Learned estimates of DFT results for possibly hypothetical materials (not simulated directly).

ML-r2SCAN+rVV10 with HSE06 band edges gives a phosphorus interstitial (P_i) in Ga2Ca3P4 [C2/c] (in the growth that favours it most) (remark: further charges may be stable) a formation energy in the -1 charge state with the Fermi level at the valence band maximum of 2.0 eV. ML-r2SCAN+rVV10 with HSE06 band edges predicts that nitrogen on the selenium site (NSe) in ZnCd2Se2S [Cmc21] (in the growth that favours it most) (remark: further charges may be stable) has a formation energy in the -1 charge state with the Fermi level at the valence band maximum of 3.7 eV. ML-r2SCAN+rVV10 with HSE06 band edges predicts that nitrogen on the sulfur site (NS) in bismuth sulphide [Pnma] (in the growth that favours it most) (remark: further charges may be stable) has a formation energy in the -1 charge state with the Fermi level at the valence band maximum of 3.9 eV. ML-r2SCAN with HSE06 band edges gives nitrogen on the oxygen site (NO) in LHO [Fd-3m] (in the growth that favours it most) (remark: further charges may be stable) a formation energy in the -1 charge state with the Fermi level at the valence band maximum of 3.9 eV. ML-r2SCAN+rVV10 with HSE06 band edges gives S vacancy in CsAgTeS [C2] (in the growth that favours it most) (remark: further charges may be stable) a formation energy in the -1 charge state with the Fermi level at the valence band maximum of 2.1 eV. ML-r2SCAN with HSE06 band edges gives magnesium on the yttrium site (Mg_Y) in yttrium vanadate [I41/amd] (in the growth that favours it most) (remark: further charges may be stable) a formation energy in the -1 charge state with the Fermi level at the valence band maximum of 3.7 eV. ML-r2SCAN with HSE06 band edges gives an oxygen interstitial (O_i) in dicalcium stannate [Pnma] (in the growth that favours it most) (remark: further charges may be stable) a formation energy in the -1 charge state with the Fermi level at the valence band maximum of 4.9 eV. ML-r2SCAN with HSE06 band edges gives aluminum on the beryllium site (AlBe) in BeSiAs2 [Pmc21] (in the growth that favours it most) (remark: further charges may be stable) a formation energy in the -1 charge state with the Fermi level at the valence band maximum of 3.2 eV. ML-r2SCAN+rVV10 with HSE06 band edges gives oxygen on the fluorine site (OF) in barium hexafluoroantimonate [P-1] (in the growth that favours it most) (remark: further charges may be stable) a formation energy in the -1 charge state with the Fermi level at the valence band maximum of 6.2 eV. ML-r2SCAN with HSE06 band edges predicts that a nitrogen interstitial (N_i) in GaCa3N3 [C2221] (in the growth that favours it most) (remark: further charges may be stable) has a formation energy in the -1 charge state with the Fermi level at the valence band maximum of 4.1 eV. ML-r2SCAN with HSE06 band edges predicts that Ge on Al's site in Al4CO4 [Cmc21] (in the growth that favours it most) (remark: further charges may be stable) has a formation energy in the -1 charge state with the Fermi level at the valence band maximum of 7.6 eV. ML-r2SCAN+rVV10 with HSE06 band edges predicts that antisite mercury on the selenium sublattice (HgSe) in ordered Mg0.25Hg0.75Se [R-3] (in the growth that favours it most) (remark: further charges may be stable) has a formation energy in the -1 charge state with the Fermi level at the valence band maximum of 2.6 eV. ML-r2SCAN+rVV10 with HSE06 band edges predicts that oxygen on the arsenic site (OAs) in Mg2BaAs2 [P-3m1] (in the growth that favours it most) (remark: further charges may be stable) has a formation energy in the -1 charge state with the Fermi level at the valence band maximum of 4.4 eV. ML-r2SCAN+rVV10 with HSE06 band edges predicts that Si on S's site in SiS2 [R3m] (in the growth that favours it most) (remark: further charges may be stable) has a formation energy in the -1 charge state with the Fermi level at the valence band maximum of 4.5 eV. ML-r2SCAN with HSE06 band edges gives potassium on the strontium site (KSr) in NdSr2SbO6 [R-3] (in the growth that favours it most) (remark: further charges may be stable) a formation energy in the -1 charge state with the Fermi level at the valence band maximum of 2.3 eV. ML-r2SCAN with HSE06 band edges gives carbon on the arsenic site (CAs) in ordered AlSb0.125As0.875 [F-43m] (in the growth that favours it most) (remark: further charges may be stable) a formation energy in the -1 charge state with the Fermi level at the valence band maximum of 2.0 eV.